# Neural-network predictions (not first-principles results)

Crystal & Space group & Case & Functional & Remark & Result \\
\hline
Li$_2$Sr$_2$MgSn$_2$Te$_6$ & R3m, no. 160 & - & ML-DFT-HSE06 & - & predicted electronic band gap 1.2 eV \\
Ba$_2$RhAgN & P4/mmm, no. 123 & - & ML-r²SCAN+rVV10 & - & E$_f$ -0.5 eV/atom \\
Ta5Mo2C5 & I4/mmm & - & ML-DFT-r2SCAN & - & shear modulus 191 GPa \\
Mn$_2$Ru$_2$Ga & Immm, no. 71 & - & ML-DFT-r2SCAN & - & E$_f$ -0.2 eV/atom \\
Pnnm CaCl2(010) on P2/c InNbO4(110) & - & - & ML-r²SCAN+rVV10 with HSE06 band edges & - & valence band offset ΔE$_v$ (positive if lower in the substrate) 0.6 eV \\
(001) Li$_5$GaS$_4$ surface & P2$_1$/m, no. 11 & - & ML-r²SCAN+rVV10 & - & surface energy per unit area 0.4 J/m² \\
amorphous As$_{31}$Sb$_{15}$Te$_{11}$S$_{43}$ & - & - & ML-r²SCAN with HSE06's shift & a learned potential made the glass; this method failed a lab check & predicted Tauc bandgap E$_g$ 1.3 eV \\
Sr$_3$ThSc$_3$Sb$_3$Se$_4$ & I$\bar{4}$, no. 82 & - & ML-DFT-r2SCAN & - & bulk modulus 57 GPa \\
amorphous Al46Si34Sr20 oxide & - & - & an ML model of a learned potential & - & dens. 3.0 g cm⁻³ \\
(010) ScTi$_2$Al$_3$ surface & Cmmm, no. 65 & - & ML-DFT-r2SCAN & - & surface energy per unit area 1.6 J/m² \\
Sc3Se2S2 & C2/m & - & ML-DFT-r2SCAN & - & predicted electronic band gap 0.0 eV \\
SrLaAuTe$_2$S & Cmcm, no. 63 & at 300 K & ML-r²SCAN+rVV10 & - & phonon thermal conductivity of the isotopically pure crystal 1.0 W/(m K) \\
amorphous Si$_{0.59}$Al$_{0.41}$O$_{1.175}$N$_{0.413}$ & - & - & an ML model of a learned potential & - & dens. 2.7 g cm⁻³ \\
P-3m1 Pr2O3(01-11) on P-3m1 SnS2(0001), fit 2 & - & - & ML-r²SCAN+rVV10 with HSE06 band edges & 4f levels left out & valence band offset ΔE$_v$ (positive if lower in the substrate) 0.9 eV \\
Li$_2$UO$_4$ & I4/mmm, no. 139 & interstitial Li diffusion, ion charge: 1, path: the easiest & ML-r²SCAN on a learned potential's paths & - & diffusion barrier 0.4 eV \\
NaAlGe2O6 & Cc & - & ML-DFT-r2SCAN & - & electron effective mass m* 0.4 m_e \\